Surrogate-model predictions

{"formula": "P63/mmc AlTi4N3(0001) on P6/mmm NdGa2(10-11)", "xc": "ML-r2SCAN+rVV10", "work of separation per unit area [J m⁻²]": 3.28}
{"formula": "Zn(0001)/cubic ZnS(111)B interface", "xc": "ML-r2SCAN+rVV10", "remark": "this method failed a lab check: work of separation", "work of separation per unit area [J m⁻²]": 1}
{"formula": "CuSbS₂(001)/OsAs₂(010) interface", "xc": "ML-r2SCAN+rVV10", "work of separation per unit area [J m⁻²]": 0.88}
{"formula": "P6/mmm TiB2(0001) on Fm-3m ThP(100)", "xc": "ML-r2SCAN+rVV10", "work of separation per unit area [J m⁻²]": 3.04}
{"formula": "I4/mcm SrS2(112) on I-42m Cu2ZnGeSe4(001)", "xc": "ML-r2SCAN+rVV10", "work of separation per unit area [J m⁻²]": 0.85}
{"formula": "P-3m1 Ag2F(01-11) on P42/mnm NiF2(110)", "xc": "ML-r2SCAN+rVV10", "remark": "this method failed a lab check: work of separation", "work of separation per unit area [J m⁻²]": 1.37}
{"formula": "W₅Si₃(110)/PrPt₂(110) interface", "xc": "ML-r2SCAN+rVV10", "work of separation per unit area [J m⁻²]": 3.72}
{"formula": "Sr₃SnO(100)/Cs₂TeCl₆(110) interface", "xc": "ML-r2SCAN+rVV10", "remark": "this method failed a lab check: work of separation", "work of separation per unit area [J m⁻²]": 1.85}
{"formula": "Sr₄P₂O(110)/MgGeN₂(100) interface", "xc": "ML-r2SCAN+rVV10", "work of separation per unit area [J m⁻²]": 0.93}
{"formula": "PdTe(0001)/YRh₂(100) interface", "xc": "ML-r2SCAN+rVV10", "work of separation per unit area [J m⁻²]": 3.29}
{"formula": "HfMo₂(100)/CuAu₃(100) interface", "xc": "ML-r2SCAN+rVV10", "work of separation per unit area [J m⁻²]": 4.24}
{"formula": "LaPd₃(100)/Cu₂CdGeTe₄(001) interface", "xc": "ML-r2SCAN+rVV10", "remark": "this method failed a lab check: work of separation", "work of separation per unit area [J m⁻²]": 2.06}
{"formula": "RuAl(110) on Al2O3(11−20) (corundum structure)", "xc": "ML-r2SCAN+rVV10", "remark": "this method failed a lab check: a work of adhesion's change between two substrates", "interface separation energy [J m⁻²]": 1.76}
{"formula": "PtCoO₂(01-12)/Y₅Ge₃(10-10) interface", "xc": "ML-r2SCAN+rVV10", "work of separation per unit area [J m⁻²]": 3.48}
{"formula": "Ir(111)/Ca-terminated CaTiO₃(010) interface", "xc": "ML-r2SCAN+rVV10", "remark": "this method failed a lab check: a work of adhesion's change between two substrates", "interface separation energy [J m⁻²]": 1.22}
{"formula": "Sn(100)/ScB₂(10−11) interface", "xc": "ML-r2SCAN+rVV10", "remark": "this method has passed no lab check, and failed one on pairs that react", "interface separation energy [J m⁻²]": 1.9}
{"formula": "Fm-3m Pd(100) on P41212 SiO2(100)", "xc": "ML-r2SCAN+rVV10", "remark": "this method failed a lab check: work of separation", "work of separation per unit area [J m⁻²]": 2.09}
{"formula": "Rh(111)/Ga(001) interface", "xc": "ML-r2SCAN+rVV10", "work of separation per unit area [J m⁻²]": 3.7}
{"formula": "NdAlO₃(01-12)/GeAsSe(001) interface", "xc": "ML-r2SCAN+rVV10", "work of separation per unit area [J m⁻²]": 0.58}
{"formula": "YPO₄(110)/Ag₂SO₄(001) interface", "xc": "ML-r2SCAN+rVV10", "work of separation per unit area [J m⁻²]": 0.98}
{"formula": "LaPd₃(100)/Ba₃MgNb₂O₉(10-12) interface", "xc": "ML-r2SCAN+rVV10", "remark": "this method failed a lab check: work of separation", "work of separation per unit area [J m⁻²]": 1.32}
{"formula": "Ta(111)/AlB₂(10-11) interface", "xc": "ML-r2SCAN+rVV10", "work of separation per unit area [J m⁻²]": 4.47}
{"formula": "MgAl₂O₄(110)/CaZrO₃(100) interface", "xc": "ML-r2SCAN+rVV10", "work of separation per unit area [J m⁻²]": 2.79}
{"formula": "Fm-3m PbS(110) on I-42d MgGeP2(001)", "xc": "ML-r2SCAN+rVV10", "work of separation per unit area [J m⁻²]": 0.62}